Estimates for ideal, clean interfaces

monoclinic Pd5B2(100) on cubic Cu(110) was studied in surrogate r2SCAN+rVV10, where its interfacial work of separation equals 2.91 J m-2. P4/mmm MnIr(101) on Pm-3m TiIr3(100) was studied in surrogate r2SCAN+rVV10, where its interfacial work of separation equals 5.22 J m-2. Within surrogate r2SCAN+rVV10, tetragonal Pt2Si(101) on hexagonal NiSb(10-11) is found to have an interfacial work of separation of 2.44 J m-2. cubic GaP(111)B on rhombohedral Bi2Te2Se(0001) was studied in surrogate r2SCAN+rVV10, where its interfacial work of separation equals 0.42 J m-2. Within surrogate r2SCAN+rVV10, Pm-3m Cu3Au(111) on P63/mmc MoS2(0001) (remark: this method failed a lab check: work of separation) is found to have an interfacial work of separation of 0.93 J m-2. Within surrogate r2SCAN+rVV10, hexagonal Ru(10-10) on trigonal Nd2O3(01-11) (remark: this method failed a lab check: work of separation) is found to have an interfacial work of separation of 1.8 J m-2. Within surrogate r2SCAN+rVV10, Cmcm HfSi2(010) on R-3m Sr2NBr(0001) (remark: this method failed a lab check: work of separation) is found to have an interfacial work of separation of 0.56 J m-2. cubic ScPt3(100) on orthorhombic Sr3GeO(100) was studied in surrogate r2SCAN+rVV10 (remark: this method failed a lab check: work of separation), where its interfacial work of separation equals 2.29 J m-2. P4/nmm ZrSiS(001) on P63/mmc Mg(10-11) was studied in surrogate r2SCAN+rVV10, where its interfacial work of separation equals 0.88 J m-2. Within surrogate r2SCAN+rVV10, cubic Th(100) on cubic FeCo(110) is found to have an interfacial work of separation of 3.68 J m-2. cubic TbZn(100) on rhombohedral BaGeF6(10-10) was studied in surrogate r2SCAN+rVV10 (remark: this method failed a lab check: work of separation), where its interfacial work of separation equals 2.48 J m-2. Within surrogate r2SCAN+rVV10, I41md TaP(101) on P63/mmc TiSe(10-10) is found to have an interfacial work of separation of 1.77 J m-2. Within surrogate r2SCAN+rVV10, cubic SmRh(111) on hexagonal Y5Ge3(0001) is found to have an interfacial work of separation of 3.1 J m-2. Within surrogate r2SCAN+rVV10, W(110) [Im-3m] on cubic MgS(100) (remark: this method failed a lab check: work of separation) is found to have an interfacial work of separation of 1.33 J m-2. Within surrogate r2SCAN+rVV10, P4/mmm MnIr(110) on Fm-3m K2Pt(111) (remark: this method failed a lab check: work of separation) is found to have an interfacial work of separation of 1.52 J m-2. Within surrogate r2SCAN+rVV10, cubic YNi2(100) on cubic CsPbF3(110) (remark: this method failed a lab check: work of separation) is found to have an interfacial work of separation of 1.12 J m-2. Within surrogate r2SCAN+rVV10, trigonal SrMg2Bi2(0001) on cubic InP(111)B is found to have an interfacial work of separation of 1.24 J m-2. Within surrogate r2SCAN+rVV10, tetragonal ScPO4(100) on orthorhombic Ba2ZnSb2(110) is found to have an interfacial work of separation of 0.51 J m-2. cubic Cr(100) on trigonal CaZn2As2(0001) was studied in surrogate r2SCAN+rVV10 (remark: this method failed a lab check: work of separation), where its interfacial work of separation equals 2.06 J m-2. Within surrogate r2SCAN+rVV10, tetragonal Ta5Si3(110) on cubic Sr3SnO(100) is found to have an interfacial work of separation of 1.97 J m-2. I4/mmm TiAl3(001) on Fm-3m Rh(111) was studied in surrogate r2SCAN+rVV10, where its interfacial work of separation equals 5.19 J m-2. orthorhombic RuP2(101) on tetragonal NdOCl(001) was studied in surrogate r2SCAN+rVV10, where its interfacial work of separation equals 0.63 J m-2. tetragonal Cr5B3(001) on cubic CdO(100) was studied in surrogate r2SCAN+rVV10 (remark: this method failed a lab check: work of separation), where its interfacial work of separation equals 3.68 J m-2. Within surrogate r2SCAN+rVV10, cubic Ge(100) on orthorhombic BaH2(001) is found to have an interfacial work of separation of 1.35 J m-2. tetragonal YB4(001) on orthorhombic ZnSiN2(010) was studied in surrogate r2SCAN+rVV10 (remark: this method failed a lab check: work of separation), where its interfacial work of separation equals 2.94 J m-2. Within surrogate r2SCAN+rVV10, tetragonal La2O2Te(101) on rhombohedral NaHoS2(0001) is found to have an interfacial work of separation of 1.27 J m-2. Within surrogate r2SCAN+rVV10, the NaTaO3(010) (orthorhombic perovskite type)/Ti(0001) interface (remark: this method failed a lab check: a work of adhesion's change between two substrates) is found to have an interfacial work of separation of 1.43 J m-2. Within surrogate r2SCAN+rVV10, rhombohedral TlSbTe2(0001) on cubic CuI(111)A is found to have an interfacial work of separation of 0.26 J m-2. cubic Ni3Si(110) on cubic TmAu(110) was studied in surrogate r2SCAN+rVV10, where its interfacial work of separation equals 3.91 J m-2. orthorhombic PdGe(101) on hexagonal Tc(0001) was studied in surrogate r2SCAN+rVV10, where its interfacial work of separation equals 3.52 J m-2. Within surrogate r2SCAN+rVV10, cubic Cu3VS4(100) on tetragonal CaGeN2(001) is found to have an interfacial work of separation of 1.16 J m-2. monoclinic Pd7Se2(001) on TiO2(101) [I41/amd] was studied in surrogate r2SCAN+rVV10 (remark: this method failed a lab check: work of separation), where its interfacial work of separation equals 0.69 J m-2.